{"compound": "CaAg4Ga8", "space_group": "I4/mmm, no. 139", "method": "ML-r2SCAN", "Debye sound velocity v_D [km s⁻¹]": 2.0}
{"compound": "NiHfF6", "space_group": "P-31c, no. 163", "method": "ML-r²SCAN+U", "Debye sound velocity v_D [km s⁻¹]": 2.6}
{"compound": "C14H14O3S", "space_group": "P-1, no. 2", "method": "ML-r²SCAN+rVV10", "Debye sound velocity v_D [km s⁻¹]": 2.1}
{"compound": "Ca4TiZn6GeAu8", "space_group": "P-4m2, no. 115", "method": "ML-r2SCAN", "Debye sound velocity v_D [km s⁻¹]": 1.6}
{"compound": "VAsF2", "space_group": "C2/m", "method": "ML-r²SCAN+U+rVV10", "Debye sound velocity v_D [km s⁻¹]": 2.0}
{"compound": "Y4C2TeO", "space_group": "P-6m2", "method": "ML-r2SCAN", "Debye sound velocity v_D [km s⁻¹]": 3.9}
{"compound": "Mg16Zn16Cd8Se5S35", "space_group": "I-4m2", "method": "ML-r2SCAN", "Debye sound velocity v_D [km s⁻¹]": 2.9}
{"compound": "PtCuZnGa", "space_group": "F-43m, no. 216", "method": "ML-r2SCAN", "Debye sound velocity v_D [km s⁻¹]": 1.7}
{"compound": "CuIn5Se8", "space_group": "C2", "method": "ML-r²SCAN+rVV10", "Debye sound velocity v_D [km s⁻¹]": 2.0}
{"compound": "FeIn2Se4", "space_group": "I-42m, no. 121", "method": "ML-r²SCAN+rVV10", "Debye sound velocity v_D [km s⁻¹]": 2.0}
{"compound": "Hf3TaN4", "space_group": "R-3m, no. 166", "method": "ML-r2SCAN", "Debye sound velocity v_D [km s⁻¹]": 3.8}
{"compound": "Sc4SiCBi", "space_group": "Cmcm", "method": "ML-r2SCAN", "Debye sound velocity v_D [km s⁻¹]": 3.5}
{"compound": "Y5GeSe4", "space_group": "I4/mmm", "method": "ML-r²SCAN+rVV10", "Debye sound velocity v_D [km s⁻¹]": 3.2}
{"compound": "Nb10Bi2Se3", "space_group": "C2/m, no. 12", "method": "ML-r2SCAN", "Debye sound velocity v_D [km s⁻¹]": 2.5}
{"compound": "Cs2H10Br2N9O2", "space_group": "I213", "method": "ML-r²SCAN+rVV10", "Debye sound velocity v_D [km s⁻¹]": 1.8}
{"compound": "CrNbGaC", "space_group": "P63mc, no. 186", "method": "ML-r2SCAN", "Debye sound velocity v_D [km s⁻¹]": 4.3}
{"compound": "KNdS2", "space_group": "R-3m", "method": "ML-r²SCAN+rVV10", "Debye sound velocity v_D [km s⁻¹]": 3.1}
{"compound": "BaGa2Al9", "space_group": "P6/mmm, no. 191", "method": "ML-r2SCAN", "Debye sound velocity v_D [km s⁻¹]": 2.8}
{"compound": "Er12Os7", "space_group": "P-3", "method": "ML-r2SCAN", "Debye sound velocity v_D [km s⁻¹]": 1.8}
{"compound": "Mg3CrCo2", "space_group": "Fd-3m, no. 227", "method": "ML-r2SCAN", "Debye sound velocity v_D [km s⁻¹]": 3.8}
{"compound": "CsKP4PdC4", "space_group": "C2, no. 5", "method": "ML-r2SCAN", "Debye sound velocity v_D [km s⁻¹]": 2.1}
{"compound": "Pa3Br7", "space_group": "Cmce, no. 64", "method": "ML-r²SCAN+rVV10", "Debye sound velocity v_D [km s⁻¹]": 1.5}
{"compound": "ScMg2Au3", "space_group": "P4/mmm, no. 123", "method": "ML-r2SCAN", "Debye sound velocity v_D [km s⁻¹]": 2.1}
{"compound": "Ba6YAl(BO3)6", "space_group": "R-3, no. 148", "method": "ML-r2SCAN", "Debye sound velocity v_D [km s⁻¹]": 3.3}